Caption: Fe₄Pt₀.₇P₀.₃ unit cell. ML-estimated elastic constant C44: 90 GPa.
For the model, InAs₂P gets an ML-estimated elastic constant C44 of 16.0 GPa.